ML estimates for possibly hypothetical materials (not simulated directly):

When amorphous Al46Si34Y20 oxide is calculated with an ML model of a learned potential, the dens. is 3.16 g/cm3.